These calculated values have been blurred a little, so none is exact

polar orthorhombic HfO2, Ta_Hf substitutional defect as a nearest neighbour of the Al_Hf substitutional defect; approximate HSE06; binding energy of the -1 complex: -0.36 eV